Machine-learning estimates for possibly hypothetical materials (not calculations)

ML-r2SCAN+rVV10 run on amorphous P18Se82 (remark: a learned potential made the glass) finished: density = 3.9 g/cm^3
ML-r2SCAN+rVV10 run on amorphous germanium-phosphorus-selenium (19 at.% Ge, 15 at.% P and 66 at.% Se) (remark: a learned potential made the glass) finished: density = 3.9 g/cm^3
ML-r2SCAN+rVV10 run on amorphous Hf25.3B11.8Al3.7O29.6N29.6 (remark: a learned potential made the glass) finished: density = 7.8 g/cm^3
ML-r2SCAN+rVV10 run on amorphous Si58Zr34Al8 oxynitride with 18% N (remark: a learned potential made the glass) finished: density = 3.5 g/cm^3
ML-r2SCAN+rVV10 run on amorphous Al58Zn23B19 oxide (remark: a learned potential made the glass) finished: density = 3.4 g/cm^3
ML-r2SCAN+rVV10 run on amorphous Nb26.1Ge7.4O39.9N26.6 (remark: a learned potential made the glass) finished: density = 4.9 g/cm^3
ML-r2SCAN+rVV10 run on amorphous indium-arsenic-tellurium-selenium (27 at.% In, 30 at.% As, 24 at.% Te and 19 at.% Se) (remark: a learned potential made the glass) finished: density = 5.5 g/cm^3
ML-r2SCAN+rVV10 run on amorphous Mg84Pb16 oxide (remark: a learned potential made the glass) finished: density = 4.4 g/cm^3
ML-r2SCAN+rVV10 run on amorphous silver-silicon-selenium (17 at.% Ag, 28 at.% Si and 55 at.% Se) (remark: a learned potential made the glass) finished: density = 4.5 g/cm^3
ML-r2SCAN+rVV10 run on amorphous Hf33.1Sc3.3O48.3N15.3 (remark: a learned potential made the glass) finished: density = 9.4 g/cm^3
ML-r2SCAN+rVV10 run on amorphous Si89Ca11 oxynitride with 25% N (remark: a learned potential made the glass) finished: density = 2.6 g/cm^3
ML-r²SCAN run on amorphous tungsten-gold-nitrogen (48 at.% W, 9 at.% Au and 43 at.% N) (remark: a learned potential made the glass) finished: density = 14.5 g/cm^3
ML-r2SCAN+rVV10 run on amorphous Zr14.8Hf12.4Sr11.7O51.4N9.8 (remark: a learned potential made the glass) finished: density = 6.3 g/cm^3
ML-r²SCAN run on amorphous iron-nickel-boron (73 at.% Fe, 13 at.% Ni and 14 at.% B) (remark: a learned potential made the glass) finished: density = 7.6 g/cm^3
ML-r2SCAN+rVV10 run on amorphous Ta-Te-Ge-O (cation ratio Ta:Te:Ge = 52:44:4) (remark: a learned potential made the glass) finished: density = 6.5 g/cm^3
ML-r²SCAN run on amorphous Mo45B40Cu15 (remark: a learned potential made the glass) finished: density = 8.4 g/cm^3
ML-r2SCAN+rVV10 run on amorphous P20.4Na9.6Ca5.6Ba4.4O47.9N12 (remark: a learned potential made the glass) finished: density = 3.2 g/cm^3
ML-r²SCAN run on amorphous iron-tantalum-silicon (71 at.% Fe, 12 at.% Ta and 17 at.% Si) (remark: a learned potential made the glass) finished: density = 8.8 g/cm^3
ML-r2SCAN+rVV10 run on amorphous germanium-antimony-tellurium-selenium (36 at.% Ge, 19 at.% Sb, 19 at.% Te and 26 at.% Se) (remark: a learned potential made the glass) finished: density = 5.3 g/cm^3
ML-r²SCAN run on amorphous nickel-iridium-phosphorus (58 at.% Ni, 26 at.% Ir and 16 at.% P) (remark: a learned potential made the glass) finished: density = 12.5 g/cm^3
ML-r2SCAN+rVV10 run on amorphous Zr-Nb-O (cation ratio Zr:Nb = 75:25) (remark: a learned potential made the glass) finished: density = 5.3 g/cm^3
ML-r2SCAN+rVV10 run on amorphous Hf-Zr-Sr-O (cation ratio Hf:Zr:Sr = 57:30:13) (remark: a learned potential made the glass) finished: density = 7.5 g/cm^3
ML-r2SCAN+rVV10 run on amorphous Al57La30Y8Ti5 oxide (remark: a learned potential made the glass) finished: density = 4.5 g/cm^3
ML-r2SCAN+rVV10 run on amorphous calcium-sulfur (11 at.% Ca and 89 at.% S) (remark: a learned potential made the glass) finished: density = 2.1 g/cm^3
ML-r2SCAN+rVV10 run on amorphous Si-Y-Ti-Al-O (cation ratio Si:Y:Ti:Al = 48:20:17:15) (remark: a learned potential made the glass) finished: density = 3.3 g/cm^3
ML-r2SCAN+rVV10 run on amorphous Al-Ta-Zn-O (cation ratio Al:Ta:Zn = 46:44:10) (remark: a learned potential made the glass) finished: density = 6.0 g/cm^3
ML-r2SCAN+rVV10 run on amorphous Zr26.6La13.1O35N25.3 (remark: a learned potential made the glass) finished: density = 5.7 g/cm^3
ML-r2SCAN+rVV10 run on amorphous Zr29.2La6.4O57.3N7.1 (remark: a learned potential made the glass) finished: density = 5.6 g/cm^3
ML-r2SCAN+rVV10 run on amorphous Si57Al20P11Ga12 oxide (remark: a learned potential made the glass) finished: density = 2.5 g/cm^3
ML-r²SCAN run on amorphous Fe65Ti24Ta11 (remark: a learned potential made the glass) finished: density = 8.2 g/cm^3
ML-r2SCAN+rVV10 run on amorphous Ca/Ti-doped ZnO (11 cation % Ca and 9 cation % Ti) (remark: a learned potential made the glass) finished: density = 5.1 g/cm^3
ML-r2SCAN+rVV10 run on amorphous Zn68In21W11 oxide (remark: a learned potential made the glass) finished: density = 6.3 g/cm^3